LaFeCoN2 [I-4m2, No. 119]; ML-DFT-r2SCAN; elastic stiffness C11 283 GPa
MgPd2O6 [P-31m, No. 162]; ML-r²SCAN+U; Im(ε) at 633 nm 2.9